Estimates, from a fitted model

# ML-estimated shear modulus [GPa]; ML-estimated volume per atom [Å³/atom]
Mg3Al2Ge3O12 85, 9.87
Ca2.99Mg0.01Fe1.95Al0.05Si3O12 89, 10.95
Hf0.75Zr0.25 48.2, 22.6
Na₂ZrS₃ 26.0, 21.1
Ce15Co52Bi44 39.7, 19.44
Fe₀.₃₆V₀.₆₄O₂ 37.2, 12.04
Ce₃Dy₂S₈ 37.3, 23.1
W2AlSe 60, 16.73
CdNiF₄ (Cmmm) 36.1, 12.28
Li₀.₂₅K₀.₇₅I 6.7, 39.7
Ba₀.₄₂Ni₄Sb₈.₂₅Sn₃.₇₅ 43.1, 23.1
SiFeS₃ 23.8, 19.03
Mg₀.₉₇Cu₀.₀₃O 121, 9.29
Fe0.693Cu0.297O 49.4, 10.86
TiNbCr (Im-3m) 49.6, 15.82
Pr₂Ti₂O₇ 82, 12.41